Estimated by a model fitted to DFT

Within estimated r2SCAN+rVV10, the Ta-terminated Ta2B(001)/Ce(111) interface (remark: this method has passed no lab check, and failed one on pairs that react) is found to have an interfacial work of separation of 3.1 J/m^2. Within estimated r2SCAN+rVV10, P6/mmm ZrB2(0001)/Fm-3m InTe(111) is found to have an interfacial work of separation of 2.7 J/m^2.